Properties predicted by machine learning for known or invented materials (not calculations):

monoclinic strontium germanate (10-1)/hexagonal zinc sulfide (0001)B [4H polytype], coincidence cell 2
functional: ML-r2SCAN+rVV10 with HSE06 band edges
valence-band offset (film minus the substrate): -1.98 eV

Pt2TeO4(111) (space group Fddd, orthorhombic), from the bulk band edges
functional: ML-r²SCAN
VBM depth below vacuum: 4.91 eV